Machine-learning estimates, not calculations

| crystal | method | remark | work of separation [J/m²] |
|---|---|---|---|
| Fd-3m Fe3O4(111) on R-3m B13C2(0001) | ML-estimated r²SCAN+rVV10 | - | 3.73 |
| P-6m2 WN(0001) on Fm-3m Ar(111) | ML-estimated r²SCAN+rVV10 | this method failed a lab check: work of separation | 0.38 |
| P63mc ZnO(10-10) on Pnma GdScO3(110) | ML-estimated r²SCAN+rVV10 | - | 1.51 |
| orthorhombic NiGe(001) on an orthorhombic VB(111) substrate | ML-estimated r²SCAN+rVV10 | - | 3.28 |
| tetragonal Hf2Ge(101) on a cubic Fe(110) substrate | ML-estimated r²SCAN+rVV10 | - | 3.41 |
| Al(111) bonded to LaGaO3(120) | ML-estimated r²SCAN+rVV10 | this method failed a lab check: a work of adhesion's change between two substrates | 1.24 |
| fcc Pd(111) on a hexagonal TaSi2(0001) substrate | ML-estimated r²SCAN+rVV10 | - | 5.06 |
| P-3m1 PtTe2(0001) on F-43m AlAs(111)A | ML-estimated r²SCAN+rVV10 | this method failed a lab check: work of separation | 0.69 |
| Fm-3m Ir(111) on C2/m MgV2O6(001) | ML-estimated r²SCAN+rVV10 | this method failed a lab check: work of separation | 1.27 |
| Fm-3m ThP(100) on P63/mmc Ho(10-11) | ML-estimated r²SCAN+rVV10 | - | 1.88 |
| Pm-3m TbZn(111) on Fm-3m Pb(110) | ML-estimated r²SCAN+rVV10 | - | 1.98 |
| R-3m B13C2(0001) on P63/mmc MoTe2(0001) | ML-estimated r²SCAN+rVV10 | this method failed a lab check: work of separation | 1.06 |